Estimates from a network trained on simulations for materials that may not exist (not calculations):

We ran ML-r2SCAN on a learned potential's paths on migration of the N vacancy in Hf₂CaN₃ in P3̄m1, trigonal (path: the easiest) and found that its E_mig is 3.2 eV.
When migration of the Ag vacancy in AgTbBaTe₃ in Cmcm, orthorhombic (ion charge: 1, path: the easiest) is calculated with ML-r2SCAN+rVV10 on a learned potential's paths, the E_mig is 1.4 eV.
When migration of the Cr vacancy in Cr₃Ge in Pm3̄n, cubic (path: the easiest) is calculated with ML-r2SCAN on a learned potential's paths, the E_mig is 1.0 eV.
We ran ML-HSE06 on a learned potential's paths on Ag migration by the vacancy mechanism in Sr2Ag3US6 in C2/m (charge: 2, path: the easiest) and found that its E_mig is 0.4 eV.
We ran ML-HSE06 on a learned potential's paths on interstitial Ag (Agᵢ) diffusion in TaAg₃Se₄ in P4̄3n, cubic (ion charge: 1, path: the easiest) and found that its E_mig is 0.2 eV.
When migration of the Au vacancy in InAu₃ in Cmcm, orthorhombic (path: the easiest) is calculated with ML-r2SCAN on a learned potential's paths, the E_mig is 0.4 eV.
We ran ML-r2SCAN on a learned potential's paths on Tl migration by the vacancy mechanism in TlInGa6N8 in P1 (charge: 3, path: the easiest) and found that its E_mig is 1.9 eV.
We ran ML-HSE06 on a learned potential's paths on migration of the O vacancy in strontium metavanadate (SrV₂O₆) in C2/m, monoclinic (ion charge: -2, path: the easiest) and found that its E_mig is 0.3 eV.
When migration of the Ba vacancy in Ba₅Si₈O₂₁ in C2/c, monoclinic (ion charge: 2, path: the easiest) is calculated with ML-r2SCAN on a learned potential's paths, the E_mig is 1.4 eV.
We ran ML-r2SCAN on a learned potential's paths on Cu migration by the vacancy mechanism in AuCu3 in P-62c (path: the easiest) and found that its E_mig is 0.6 eV.
When Ni migration by the vacancy mechanism in Y3NiGaTe7 in P63 (charge: 2, path: the easiest) is calculated with ML-HSE06 on a learned potential's paths, the E_mig is 0.9 eV.
When migration of the Mg vacancy in magnesium germanium nitride (MgGeN₂) in Pna2₁, orthorhombic (ion charge: 2, path: the easiest) is calculated with ML-HSE06 on a learned potential's paths, the E_mig is 0.8 eV.
When migration of the Ag vacancy in ScZnAg₂F₇ in Imm2, orthorhombic (ion charge: 1, path: the easiest) is calculated with ML-HSE06 on a learned potential's paths, the E_mig is 0.1 eV.
When migration of the S vacancy in B3 calcium monosulfide (ion charge: -2, path: the easiest) is calculated with ML-r2SCAN on a learned potential's paths, the E_mig is 1.0 eV.
When Cu migration by the vacancy mechanism in CaLuCuSeS2 in Cmcm (charge: 2, path: the easiest) is calculated with ML-r2SCAN+rVV10 on a learned potential's paths, the E_mig is 1.0 eV.
We ran ML-HSE06 on a learned potential's paths on migration of the Mn vacancy in MnMgSe₂ in P4̄m2, tetragonal (ion charge: 2, path: the easiest) and found that its E_mig is 0.9 eV.
When interstitial Mn (Mnᵢ) diffusion in manganese(II) tantalate (MnTa₂O₆) in Pbcn, orthorhombic (ion charge: 2, path: the easiest) is calculated with ML-r2SCAN+U on a learned potential's paths, the E_mig is 1.7 eV.
We ran ML-HSE06 on a learned potential's paths on O migration by the vacancy mechanism in Nb2O5 in C2/m (charge: -2, path: the easiest) and found that its E_mig is 0.8 eV.
When interstitial Ge (Geᵢ) diffusion in Ba₂Ge in Fm3̄m, cubic (path: the easiest) is calculated with ML-HSE06 on a learned potential's paths, the E_mig is 0.8 eV.
When interstitial Sr (Srᵢ) diffusion in ZnSrSi in P6₃/mmc, hexagonal (path: the easiest) is calculated with ML-r2SCAN on a learned potential's paths, the E_mig is 0.7 eV.
When migration of the Ca vacancy in Mg₄Hf₃Ca₂O₁₂ in Pmmn, orthorhombic (ion charge: 2, path: the easiest) is calculated with ML-HSE06 on a learned potential's paths, the E_mig is 1.4 eV.
When migration of the In vacancy in InAlSi₂S₇ in Cc, monoclinic (ion charge: 3, path: the easiest) is calculated with ML-r2SCAN on a learned potential's paths, the E_mig is 1.2 eV.
We ran ML-r2SCAN on a learned potential's paths on migration of the Ge vacancy in tungsten digermanide (WGe₂) in Fddd, orthorhombic (path: the easiest) and found that its E_mig is 0.4 eV.
When migration of the W vacancy in W₂LaAs₅ in Pm, monoclinic (path: the easiest) is calculated with ML-r2SCAN on a learned potential's paths, the E_mig is 3.1 eV.
We ran ML-r2SCAN+rVV10 on a learned potential's paths on migration of the Al vacancy in Al₄SbP₃ in P4̄3m, cubic (ion charge: 3, path: the easiest) and found that its E_mig is 1.4 eV.
We ran ML-r2SCAN on a learned potential's paths on interstitial P (Pᵢ) diffusion in HfY₂P₃ in P3̄m1, trigonal (path: the easiest) and found that its E_mig is 1.0 eV.
When migration of the Ga vacancy in gallium mononitride (GaN) in P6₃mc, hexagonal (ion charge: 3, path: the easiest) is calculated with ML-r2SCAN on a learned potential's paths, the E_mig is 2.0 eV.
When migration of the Se vacancy in Pd₃CoSe in Pmmm, orthorhombic (path: the easiest) is calculated with ML-r2SCAN on a learned potential's paths, the E_mig is 1.4 eV.
We ran ML-r2SCAN on a learned potential's paths on interstitial Si (Siᵢ) diffusion in titanium disilicide (TiSi₂) in P6₂22, hexagonal (path: the easiest) and found that its E_mig is 0.3 eV.
We ran ML-r2SCAN+rVV10 on a learned potential's paths on Bi migration by the interstitial mechanism in Sr2Bi3 in Immm (path: the easiest) and found that its E_mig is 0.1 eV.
When Pd migration by the interstitial mechanism in Sc2Pd3Sn2 in R3m (path: the easiest) is calculated with ML-r2SCAN on a learned potential's paths, the E_mig is 0.7 eV.
When migration of the Mo vacancy in MoLu₂Na₄N₄O₁₅ in P2₁, monoclinic (ion charge: 3, path: the easiest) is calculated with ML-HSE06 on a learned potential's paths, the E_mig is 2.4 eV.